# Learned estimates of DFT results for known or invented materials

We ran ML-r²SCAN+rVV10 on Al2 La1 Sb1 Te6 (P-3m1) and found that its mh* along c is 1.57 m₀.